Estimates, from a fitted model

Each compound, then its ML-estimated thermal conductivity [W m⁻¹ K⁻¹]
BH3O8V2: 2.58
O3PmSc: 3.52
S7Sm2Zr2: 1.06
In1.88Hf0.12O3.104: 6.0
Sr3As4Ga2: 1.51
GeMgP2: 21.5
Zn0.52Be0.48S: 12.4
Er2Yb2Ga2Ti6O21: 2.31
NbO0.89N0.9C0.1 (No. 14): 7.4
Al3IrO6: 10.1
Bi4MgSe7: 0.79
As3Cr: 4.97
Cd2Si0.14Ge0.86: 4.20
Ag3NaO5Rb3Sc: 1.09
CdHg0.06Bi0.94SBr2: 0.451
MnSSe4: 1.66
H8Mo4N2S13: 2.23
FeTe0.92Se0.08: 2.55
Ca6Cu2In7O26Ta3: 1.82
Cu0.55Ag0.4SbTe2: 2.98
BPrSe3: 1.26
BiCoOSe: 3.29
Br3Hf: 6.2
ZrBr4: 0.93
Cl5NaPb2: 0.52
BiOSe2Tm: 1.34
Zn3Ga2Ge3As3P5: 8.3
NdS4Tl: 0.95
Cu3NbS3.67Se0.33: 3.11
BaSe3Zr: 0.79
Br12ReSe2: 0.70
DyErO14Si4TbY: 2.97